Surrogate-model predictions

2H-MoS2 (P63/mmc), F_S-O_i complex; surrogate HSE06; binding energy of the neutral pair 0.51 eV
2H-AlN, complex of C substituting for N and P on the N sublattice at nearest-neighbour separation; ML-predicted HSE06 (remark: shallow levels aren't counted); energy of the +3/+2 transition above the valence band top 0.52 eV